Estimated by a model fitted to DFT

estimated r2SCAN+rVV10 run on Pm3̄m LuPd (110)/P2₁/c MoO₂ (101̄) finished: W_sep = 2.8 J m-2
estimated r2SCAN+rVV10 run on P4/mbm Hf₃Si₂ (111)/Fm3̄m PtSn₂ (111) finished: W_sep = 2.4 J m-2
estimated r2SCAN+rVV10 run on I4/mcm Nb5Si3(110) on Fm-3m HoS(100) finished: W_sep = 2.2 J m-2
estimated r2SCAN+rVV10 run on P6₃/mmc Cd (101̄1)/Pm3̄m HfRu (110) finished: W_sep = 2.7 J m-2
estimated r2SCAN+rVV10 run on Cmcm YGe(010) on I4/mcm Ni2B(110) finished: W_sep = 3.3 J m-2
estimated r2SCAN+rVV10 run on Fm-3m ScAs(100) on I-42m Ag2ZnSnS4(001) (remark: this method failed a lab check: work of separation) finished: W_sep = 1 J m-2
estimated r2SCAN+rVV10 run on NaCl (001)–Mo (110) interface (remark: this method failed a lab check: a work of adhesion's change between two substrates) finished: W_sep = 0.5 J m-2
estimated r2SCAN+rVV10 run on Pnma CaZrO₃ (010)/Cmcm AgCuS (010) finished: W_sep = 0.5 J m-2
estimated r2SCAN+rVV10 run on TiAl(101) on ZrO2(111) (baddeleyite structure) (remark: this method failed a lab check: a work of adhesion's change between two substrates) finished: W_sep = 1.8 J m-2
estimated r2SCAN+rVV10 run on Pm3̄m CuAu₃ (111)/P4₂/mnm ZnF₂ (101) (remark: this method failed a lab check: work of separation) finished: W_sep = 0.7 J m-2
estimated r2SCAN+rVV10 run on R3̄m RbSmS₂ (101̄4)/P2₁/m ZrS₃ (001) finished: W_sep = 0.3 J m-2
estimated r2SCAN+rVV10 run on P6₃/mmc NiAs (101̄0)/F4̄3m CdSe (100) (remark: this method failed a lab check: work of separation) finished: W_sep = 0.5 J m-2
estimated r2SCAN+rVV10 run on R3̄m KErS₂ (0001)/I4/mmm Pr₂O₂Te (101) finished: W_sep = 1.1 J m-2
estimated r2SCAN+rVV10 run on I4/m Nb₅Se₄ (100)/Fm3̄m Li₂Te (111) (remark: this method failed a lab check: work of separation) finished: W_sep = 0.2 J m-2
estimated r2SCAN+rVV10 run on P6₃/mmc Ru (0001)/Cmcm CaTi₂O₄ (001) finished: W_sep = 2.7 J m-2
estimated r2SCAN+rVV10 run on P6₃/mmc Zr₂InN (0001)/Fm3̄m PbSe (111) (remark: this method failed a lab check: work of separation) finished: W_sep = 1.9 J m-2